Estimates, from a fitted model

For each compound: ML-estimated band gap [eV]; ML-estimated shear modulus [gigapascals]; ML-estimated heat conductivity [W/(m K)]; ML-estimated characteristic Debye temperature [K]; ML-estimated dielectric constant
Cs₃Fe₀.₃In₀.₇Br₆ 2.5, 5.7, 0.471, 120, 6.4
Sc₄InBS₉ 2.0, 30.2, 1.76, 340, 16.2
AsSBr 2.4, 9.3, 1.39, 160, 18.6
Ni(BrO3)2 3.9, 20.7, 2.98, 290, 5.9
rhombohedral AgInS₀.₈₈O₁.₁₂ (#166) 1.8, 31.4, 1.58, 240, 24.7
AsF3 6.2, 7.0, 1.29, 190, 8.4
monoclinic PTe (#14) 1.4, 11.9, 3.10, 180, 17.8
SnTe₂Se₆ 1.1, 14.9, 0.75, 170, 40.6
Ni0.01Mg0.99Nb2O6 4.0, 75, 3.14, 540, 21.3
Sb0.03P0.97 0.52, 20.9, 11.5, 310, 13.1
monoclinic LaLuTe₄O₁₁ (#15) 3.8, 30.8, 1.23, 270, 17.5
K2W2Se2S11 1.9, 9.7, 1.24, 180, 8.9
BaAg₂SiS₄ 2.4, 18.7, 0.54, 220, 11.1
Na₅SnP₂.₅₅Sb₀.₄₅ 1.2, 16.2, 1.18, 280, 13.4
Sn₀.₉₉₅₆Te₀.₅Se₀.₅ 0.42, 16.7, 0.97, 180, 51
SrMgZnN₂ 2.2, 64, 3.96, 470, 16.7